tetragonal Ca2ZnAl2 (P4mm) | ML-r2SCAN meta-GGA | predicted electronic band gap 0.00 eV
hexagonal ruthenium tribromide (RuBr3) (P63/mcm) | ML-r2SCAN+rVV10 | predicted electronic band gap 0.00 eV
monoclinic Ga4HgGe5Sb4Te4S2 (P21) | ML-r2SCAN meta-GGA | enthalpy of formation -0.23 eV per atom
monoclinic Na2Mn(SMg4)2·4H2O (P21/c) | ML-HSE06 hybrid DFT | predicted electronic band gap 3.67 eV
cubic Hf3SbAs3 (P213) | ML-HSE06 hybrid DFT | predicted electronic band gap 0.00 eV
AlGaN2(000-1)/HfOs interface | ML-r2SCAN with HSE06 band edges (remark: this method failed a lab check) | ΦBn 1.90 eV
tetragonal CaGaAl (P4/nmm), (Ca_Ga + Ga_Ca) defect complex, charge: 0 | ML-r2SCAN meta-GGA | total energy change on exchanging the positions of two nearby atoms 3.10 eV
Ba0.5Sr0.5TiO3/SrTiO3 heterojunction, strained to LaScO3 (001) | an ML model of a dielectric-dependent hybrid + SOC (remark: this method failed a lab check) | valence band lineup (first layer measured from the second layer) 0.01 eV
monoclinic Al2Zr2O7 (P21/m) | ML-HSE06 hybrid DFT | static dielectric constant ε0 13.0
amorphous lanthanum zirconium strontium oxynitride (La0.9Zr0.06Sr0.04O0.604N0.604) | ML-r2SCAN meta-GGA (remark: a learned potential made the glass) | static dielectric constant 27.9
rhombohedral germanium (Ge) (R-3m), isolated W solute atom | ML-r2SCAN+rVV10 | solution energy referenced to the solute's elemental chemical potential 2.68 eV
AlSb(110)/PdSi interface | ML-r2SCAN meta-GGA | interfacial energy 0.44 J m-2